Machine-learning estimates for possibly hypothetical materials (not first-principles results):

AuSnSe$_2$ in No. 166; ML-r2SCAN; lowest plasmon energy ħω_pl: 14.5 eV
LaO3Si2 in P63/mmc; ML-r2SCAN; bulk resistivity × electron mean free path: 37.5 ×10⁻¹⁶ Ω m²
MgPd$_3$Al$_2$ in No. 123; ML-r2SCAN; imaginary part of the interband dielectric function at 1 eV: 11.4
BaSF in No. 12; ML-r2SCAN+rVV10; net magnetic moment μ: 0.000 μB/atom
RaYAgTe$_3$ in No. 63, (131) surface plane, from the bulk band edges; ML-r2SCAN+rVV10; CBM depth below vacuum: 3.27 eV
Mg$_{10}$H$_{14}$BrN$_3$O$_2$ in No. 9; ML-r2SCAN+rVV10 shifted to the HSE06 gap; η$_{max}$ of an ideal 0.5 μm thick solar cell (direct transitions only): 0.0 %
Cu$_5$Ge$_3$ in No. 119; ML-r2SCAN; bulk-to-shear modulus ratio: 3.97
CeY$_2$Ni$_3$Pb$_3$ in No. 4; ML-r2SCAN; spectral reflectance R(λ) at 550 nm: 51.0 %
Zr$_5$PtGa$_4$ in No. 123; ML-r2SCAN; imaginary part of the interband dielectric function at 1.25 eV: 29.6
Co$_3$Ge$_2$ in No. 127; ML-r2SCAN; saturation magnetic polarisation J$_s$: 0.414 T
Tm$_3$Hf$_3$Ti$_6$B$_6$N$_7$ in No. 166; ML-PBEsol; N(E$_F$): 0.229 per eV per atom
ScTaB4 in P6/mmm; ML-r2SCAN; total DOS at the Fermi energy calculated with SOC: 0.117 per eV per atom